These calculated values have been blurred a little, so none is exact

When diffusion of the Si_Hf-V_Hf complex in polar orthorhombic hafnia (charge state -4) is calculated with approximate r²SCAN, the E_mig along [1 0 0] is 3.46 eV.